Estimated by a model fitted to DFT

polar orthorhombic HfO2 (Pca21), strontium incorporated on the hafnium sublattice neighboring the lithium interstitial / estimated HSE / binding energy Eb (> 0 is attractive) for Sr(Hf)⁰ + Li(i)⁺ -> (Sr(Hf)–Li(i))⁺: 0.36 eV